Machine-learning estimates, not calculations

| Crystal | Method | Remark | Result |
|---|---|---|---|
| Y3TaO7 (110) on top of Bi2GeTe4 (0001) | estimated r²SCAN+rVV10 | - | work per unit area to separate the interface into two free surfaces 0.4 J/m2 |
| HfN (100) on top of Pt5Se4 (001) | estimated r²SCAN+rVV10 | - | work per unit area to separate the interface into two free surfaces 2.2 J/m2 |
| Pm-3m NdZn(110) on P63/mmc Pt2B(0001) | estimated r²SCAN+rVV10 | - | work per unit area to separate the interface into two free surfaces 3.6 J/m2 |
| Pd20Te7 (01-12) on top of Ta2B (101) | estimated r²SCAN+rVV10 | - | work per unit area to separate the interface into two free surfaces 4 J/m2 |
| B6P (10-11) on top of LaP (100) | estimated r²SCAN+rVV10 | - | work per unit area to separate the interface into two free surfaces 1.6 J/m2 |
| Ag (110) on top of BaH2 (100) | estimated r²SCAN+rVV10 | this method failed a lab check: work of separation | work per unit area to separate the interface into two free surfaces 1.2 J/m2 |
| PtSn (10-10) on top of ThP (100) | estimated r²SCAN+rVV10 | - | work per unit area to separate the interface into two free surfaces 1.6 J/m2 |
| I4/mmm ZrH2(101) on Im-3m V(100) | estimated r²SCAN+rVV10 | - | work per unit area to separate the interface into two free surfaces 3.3 J/m2 |
| Hf3AlN (021) on top of ThIr5 (10-10) | estimated r²SCAN+rVV10 | - | work per unit area to separate the interface into two free surfaces 5.6 J/m2 |
| Pd3Sn (111) on top of YScO3 (110) | estimated r²SCAN+rVV10 | this method failed a lab check: work of separation | work per unit area to separate the interface into two free surfaces 1 J/m2 |
| YAg (110) on top of TaAs (103) | estimated r²SCAN+rVV10 | - | work per unit area to separate the interface into two free surfaces 2.5 J/m2 |
| Pm-3m TmTl(111) on Pn-3m Cu2O(111) | estimated r²SCAN+rVV10 | this method failed a lab check: work of separation | work per unit area to separate the interface into two free surfaces 2.8 J/m2 |
| Pb (111) on top of ZnSnSb2 (100) | estimated r²SCAN+rVV10 | this method failed a lab check: work of separation | work per unit area to separate the interface into two free surfaces 0.7 J/m2 |
| B-terminated Ta2B (001) with a Zr (0001) overlayer | estimated r²SCAN+rVV10 | this method has passed no lab check, and failed one on pairs that react | reversible work per unit area to separate the interface into two free surfaces 4.6 J/m2 |
| PdCoO2 (01-12) on top of K2Se3 (110) | estimated r²SCAN+rVV10 | this method failed a lab check: work of separation | work per unit area to separate the interface into two free surfaces 0.8 J/m2 |
| V (111) on top of CaAg (111) | estimated r²SCAN+rVV10 | - | work per unit area to separate the interface into two free surfaces 2.2 J/m2 |